Predictions of a model fitted to DFT for known or invented materials:

With ML-HSE, we obtain for Ca3BN3 (space group P63/m) an electronic part of the relative permittivity (ε_el) of 4.7.

With ML-r²SCAN, we obtain for Dy4MgTi3Bi2N4O10 (space group Imm2) a clamped-ion permittivity ε_∞ computed with the r2SCAN functional of 6.5.